Machine-learning estimates, not calculations

an YSi2(101) (I41/amd)/Al(110) (Fm-3m) junction was studied in ML-predicted r²SCAN+rVV10, where its work of separation equals 1.8 J/m².
a MoN(10-10) (P63mc)/LiCl(100) (Fm-3m) junction was studied in ML-predicted r²SCAN+rVV10 (remark: this method failed a lab check: work of separation), where its work of separation equals 0.7 J/m².
Within ML-predicted r²SCAN+rVV10, P63/mmc La(0001) on Pa-3 MgSe2(100) (remark: this method failed a lab check: work of separation) is found to have a work of separation of 3.6 J/m².
Within ML-predicted r²SCAN+rVV10, a NbB2(10-11) (P6/mmm)/ZrSi2(001) (Cmcm) junction is found to have a work of separation of 2.6 J/m².
a TaSb2(20-1) (C2/m)/KCl(100) (Fm-3m) junction was studied in ML-predicted r²SCAN+rVV10 (remark: this method failed a lab check: work of separation), where its work of separation equals 0.2 J/m².
Within ML-predicted r²SCAN+rVV10, a Co(10-11) (P63/mmc)/LaBr3(10-10) (P63/m) junction (remark: this method failed a lab check: work of separation) is found to have a work of separation of 0.5 J/m².
Within ML-predicted r²SCAN+rVV10, a Cu(111) (Fm-3m)/MgAu(110) (Pm-3m) junction is found to have a work of separation of 2.5 J/m².
Within ML-predicted r²SCAN+rVV10, the orthorhombic perovskite-structured NaTaO3(010)/Pb(001) interface (remark: this method failed a lab check: a work of adhesion's change between two substrates) is found to have a work of separation of 0.4 J/m².
Within ML-predicted r²SCAN+rVV10, Pc Ag2ZnSiO4(010) on Cmc21 Gd3GaO6(110) is found to have a work of separation of 1.9 J/m².
Within ML-predicted r²SCAN+rVV10, Cmcm VB(010) on R-3m LaCuO2(01-12) (remark: this method failed a lab check: work of separation) is found to have a work of separation of 2.5 J/m².
Within ML-predicted r²SCAN+rVV10, a ZrH2(101) (I4/mmm)/BaZnOS(110) (Cmcm) junction (remark: this method failed a lab check: work of separation) is found to have a work of separation of 1.8 J/m².
a Nb2Se(100) (C2/m)/Nb2GaC(10-10) (P63/mmc) junction was studied in ML-predicted r²SCAN+rVV10, where its work of separation equals 1.8 J/m².
Within ML-predicted r²SCAN+rVV10, an ErMg(110) (Pm-3m)/CoB(001) (Pnma) junction is found to have a work of separation of 3.8 J/m².
Within ML-predicted r²SCAN+rVV10, a Ge2As2Te5(0001) (P-3m1)/BaCu2Se2(101) (Pnma) junction is found to have a work of separation of 0.4 J/m².
R3m NiS(02-21) on Fm-3m LaTe(100) was studied in ML-predicted r²SCAN+rVV10, where its work of separation equals 1.9 J/m².
a Fe(110) (Im-3m)/ScAlN2(010) (Pmc21) [wurtzite (10-10)] junction was studied in ML-predicted r²SCAN+rVV10 (remark: this method failed a lab check: work of separation), where its work of separation equals 2.1 J/m².